Q: What does ML-r²SCAN give for Rh30Fe10Ga14Al21 [I-42m, #121]?
A: The formation energy is -0.74 eV per atom.

Task: estimate the ML-r2SCAN with HSE06's shift result for amorphous Y45Hf37Al18 oxide (remark: a learned potential made the glass; this method failed a lab check).
Answer: estimated Tauc band gap 5.59 eV

Q: What does ML-HSE give for the (010) surface of Na2MgZnP2 [Pna21] (from the bulk band edges)?
A: The ionisation energy is 3.11 eV.

Task: estimate the ML-r²SCAN result for MgSc2Ga2O7 [Pm].
Answer: clamped-ion dielectric permittivity ε(∞) 3.84